Estimates from a network trained on simulations for possibly hypothetical materials (not calculations):

Task: estimate the ML-r2SCAN meta-GGA result for Sr4CuFeO8 (Cmmm).
Answer: minimum plasma frequency 0.58 eV

Task: estimate the ML-r2SCAN meta-GGA result for CrFe5Be6 (No. 71).
Answer: density of states at the Fermi level 0.453 per eV per atom

Task: estimate the ML-r2SCAN meta-GGA result for Sn3Ir4Ga (No. 139).
Answer: second-order elastic constant C11 305 GPa

Q: What does ML-r2SCAN+rVV10 with HSE06 band edges give for the Cu2CdGeTe4(001) (I-42m)/InGaO3(11-20) (P63/mmc) heterointerface?
A: The conduction band discontinuity ΔEc (positive if higher in Cu2CdGeTe4) is -0.39 eV.